Output of a DFT surrogate for known or invented materials (not calculations)

According to ML-DFT (r2SCAN), Bi2MoZn6 in #189 has an ωp of 3.28 eV.

At the ML-DFT (r2SCAN) level, Cu2ScZr4P3 in #11 shows an ωp of 2.80 eV.